According to ML-DFT-r2SCAN, amorphous Al56Si22Mg16Ti6 oxide (remark: a learned potential made the glass) has an energy of formation of -3.05 eV per atom.
According to ML-r2SCAN+D3, amorphous Ge–Si–Sb–S (25 at.% Ge, 14 at.% Si, 9 at.% Sb and 52 at.% S) (remark: a learned potential made the glass) has an energy of formation of -0.33 eV per atom.
At the ML-r2SCAN+D3 level, amorphous As23Ga8Ge10Te44S15 (remark: a learned potential made the glass) shows an energy of formation of -0.05 eV per atom.
At the ML-r2SCAN+D3 level, amorphous Sn–Ge–S (10 at.% Sn, 18 at.% Ge and 72 at.% S) (remark: a learned potential made the glass) shows an energy of formation of -0.23 eV per atom.
At the ML-DFT-r2SCAN level, amorphous LaSrSiOx (La:Sr:Si = 42:37:21) (remark: a learned potential made the glass) shows an energy of formation of -3.33 eV per atom.
According to ML-r2SCAN+D3, amorphous Ge13S58Se29 (remark: a learned potential made the glass) has an energy of formation of -0.04 eV per atom.
At the ML-DFT-r2SCAN level, amorphous SiLaTiAlOx (Si:La:Ti:Al = 84:9:4:3) (remark: a learned potential made the glass) shows an energy of formation of -3.01 eV per atom.
At the ML-DFT-r2SCAN level, amorphous Si-Al-Y-O-N (cation ratio Si:Al:Y = 59:26:15, N/(N+O) = 0.29) (remark: a learned potential made the glass) shows an energy of formation of -2.50 eV per atom.
At the ML-r2SCAN+D3 level, amorphous Si38S62 (remark: a learned potential made the glass) shows an energy of formation of -0.58 eV per atom.
At the ML-r2SCAN+D3 level, amorphous Ga–Si–S (6 at.% Ga, 38 at.% Si and 56 at.% S) (remark: a learned potential made the glass) shows an energy of formation of -0.47 eV per atom.
At the ML-r2SCAN+D3 level, amorphous As–Sb–Te–Se (13 at.% As, 13 at.% Sb, 65 at.% Te and 9 at.% Se) (remark: a learned potential made the glass) shows an energy of formation of 0.05 eV per atom.
At the ML-r2SCAN+D3 level, amorphous Ge26As29Se45 (remark: a learned potential made the glass) shows an energy of formation of -0.07 eV per atom.
At the ML-DFT-r2SCAN level, amorphous SiSrAlOx (Si:Sr:Al = 53:32:15) (remark: a learned potential made the glass) shows an energy of formation of -3.12 eV per atom.
At the ML-r2SCAN+D3 level, amorphous Sb25S47Te28 (remark: a learned potential made the glass) shows an energy of formation of -0.06 eV per atom.
At the ML-DFT-r2SCAN level, amorphous Si66Al18Y16 oxynitride with 20% N (remark: a learned potential made the glass) shows an energy of formation of -2.66 eV per atom.
At the ML-r2SCAN+D3 level, amorphous Ga–Ge–Si–Te (8 at.% Ga, 5 at.% Ge, 8 at.% Si and 79 at.% Te) (remark: a learned potential made the glass) shows an energy of formation of 0.00 eV per atom.
At the ML-DFT-r2SCAN level, amorphous Si-Al-O-N (cation ratio Si:Al = 84:16, N/(N+O) = 0.07) (remark: a learned potential made the glass) shows an energy of formation of -2.77 eV per atom.
According to ML-DFT-r2SCAN, amorphous Al-Y-O-N (cation ratio Al:Y = 69:31, N/(N+O) = 0.37) (remark: a learned potential made the glass) has an energy of formation of -2.56 eV per atom.
At the ML-DFT-r2SCAN level, amorphous Si90Ti6Y4 oxide (remark: a learned potential made the glass) shows an energy of formation of -2.97 eV per atom.
According to ML-DFT-r2SCAN, amorphous Al81Si12Sr7 oxide (remark: a learned potential made the glass) has an energy of formation of -3.12 eV per atom.
At the ML-DFT-r2SCAN level, amorphous Ta-Si-Y-O-N (cation ratio Ta:Si:Y = 40:35:25, N/(N+O) = 0.06) (remark: a learned potential made the glass) shows an energy of formation of -3.03 eV per atom.
At the ML-r2SCAN+D3 level, amorphous Ga–Ge–Sb–S (14 at.% Ga, 22 at.% Ge, 4 at.% Sb and 60 at.% S) (remark: a learned potential made the glass) shows an energy of formation of -0.39 eV per atom.
According to ML-DFT-r2SCAN, amorphous SiTaMgOx (Si:Ta:Mg = 62:21:17) (remark: a learned potential made the glass) has an energy of formation of -2.92 eV per atom.
According to ML-DFT-r2SCAN, amorphous SiTaAlOx (Si:Ta:Al = 46:34:20) (remark: a learned potential made the glass) has an energy of formation of -2.95 eV per atom.
According to ML-DFT-r2SCAN, amorphous AlSiYOx (Al:Si:Y = 50:30:20) (remark: a learned potential made the glass) has an energy of formation of -3.20 eV per atom.
At the ML-DFT-r2SCAN level, amorphous LaSiTaTiOx (La:Si:Ta:Ti = 49:23:16:12) (remark: a learned potential made the glass) shows an energy of formation of -3.38 eV per atom.
At the ML-DFT-r2SCAN level, amorphous AlSiSrOx (Al:Si:Sr = 61:28:11) (remark: a learned potential made the glass) shows an energy of formation of -3.11 eV per atom.
According to ML-r2SCAN+D3, amorphous Sb8Si3Se40Te49 (remark: a learned potential made the glass) has an energy of formation of 0.02 eV per atom.
According to ML-r2SCAN+D3, amorphous As–Sb–Se–S (14 at.% As, 8 at.% Sb, 47 at.% Se and 31 at.% S) (remark: a learned potential made the glass) has an energy of formation of 0.01 eV per atom.
At the ML-DFT-r2SCAN level, amorphous AlMgSiOx (Al:Mg:Si = 49:38:13) (remark: a learned potential made the glass) shows an energy of formation of -3.01 eV per atom.
At the ML-DFT-r2SCAN level, amorphous SiLaTaOx (Si:La:Ta = 68:27:5) (remark: a learned potential made the glass) shows an energy of formation of -3.14 eV per atom.
According to ML-r2SCAN+D3, amorphous Sb17Te28As14S30Se11 (remark: a learned potential made the glass) has an energy of formation of -0.04 eV per atom.